Estimated by a model fitted to DFT

3C-carborundum, $\mathrm{Ge_{Si}}$-$\mathrm{Ge_{Si}}$; estimated HSE06 hybrid DFT; binding energy of the complex ($\mathrm{Ge_{Si}}^{×}$ + $\mathrm{Ge_{Si}}^{×}$ ⇌ ($\mathrm{Ge_{Si}}$-$\mathrm{Ge_{Si}}$)$^{×}$, positive = bound) -0.06 eV
alpha-quartz SiO2 (space group P3221), C on Si's site next to Na on Si's site; ML-predicted HSE06 hybrid DFT; binding energy of the complex ($\mathrm{C_{Si}}^{×}$ + $\mathrm{Na_{Si}}^{•}$ ⇌ ($\mathrm{C_{Si}}$-$\mathrm{Na_{Si}}$)$^{•}$, positive = bound) 1.79 eV
zinc-blende gallium monophosphide (space group F$\bar{4}$3m), $\mathrm{Zn_{Ga}}$-$\mathrm{K_{Ga}}$; surrogate HSE06 hybrid DFT (remark: shallow levels aren't counted); transition level ε(2−/3−) measured from the VBM 1.35 eV
bixbyite diindium trioxide, $\mathrm{Mo_{In}}$-$\mathrm{I_{O}}$; ML-predicted HSE06 hybrid DFT; binding energy of the complex (n-type limit, E$_F$ = E$_c$, positive = bound) -0.2 eV
tetragonal strontium titanium trioxide (space group I4/mcm), $\mathrm{Y_{Ti}}$-$\mathrm{C_{O}}$; surrogate HSE06 hybrid DFT (remark: shallow levels aren't counted); transition level ε(2−/3−) measured from the VBM 2.99 eV
hafnium(IV) oxide (space group Pca2$_1$), $\mathrm{Be_{i}}$-$\mathrm{P_{O}}$; ML-predicted HSE06 hybrid DFT; binding energy of the complex ($\mathrm{P_{O}}^{•}$ + $\mathrm{Be_{i}}^{••}$ ⇌ ($\mathrm{P_{O}}$-$\mathrm{Be_{i}}$)$^{•••}$, positive = bound) 0.19 eV
diamond cubic elemental silicon (space group Fd$\bar{3}$m), $\mathrm{Sc_{Si}}$-$\mathrm{B_{Si}}$; surrogate HSE06 hybrid DFT; binding energy of the complex (p-type limit, E$_F$ = E$_v$, positive = bound) 0.9 eV
2H-moly disulfide (space group P6$_3$/mmc), $\mathrm{Li_{i}}$-$\mathrm{Hf_{Mo}}$; ML-estimated HSE06 hybrid DFT; binding energy of the complex ($\mathrm{Hf_{Mo}}$′ + $\mathrm{Li_{i}}^{•}$ ⇌ ($\mathrm{Hf_{Mo}}$-$\mathrm{Li_{i}}$)$^{×}$, positive = bound) 0.49 eV
yttrium aluminium garnet (space group Ia$\bar{3}$d), interstitial As ($\mathrm{As_{i}}$) diffusion, garnet, charge state -1; surrogate r2SCAN meta-GGA; migration barrier 0.71 eV
diamond-cubic germanium, $\mathrm{N_{i}}$-$\mathrm{F_{i}}$; surrogate HSE06 hybrid DFT; binding energy of the complex (E$_F$ = E$_v$ + E$_g$/2, positive = bound) 1.22 eV
red copper oxide (space group Pn$\bar{3}$m), $\mathrm{Sc_{Cu}}$-$\mathrm{Cl_{O}}$; ML-HSE06 hybrid DFT (remark: shallow levels aren't counted); transition level ε(2+/+) measured from the VBM 0.11 eV
tungstenite (tungsten(IV) sulfide) (space group P6$_3$/mmc), $\mathrm{Co_{i}}$-$\mathrm{Cl_{i}}$; surrogate HSE06 hybrid DFT (remark: shallow levels aren't counted); transition level ε(2+/+) measured down from the CBM 1.1 eV